## K2P2Si (110) surface (#72)
ML-r2SCAN+rVV10 results
γ_surf: 0.36 J/m²

## ordered Cs1.5Rb0.5Te3 (#14), substitutional F on the Te site
ML-r2SCAN+rVV10 with HSE06 band edges results
remark: further charges may be stable
E(+/0) - E_VBM: 0.47 eV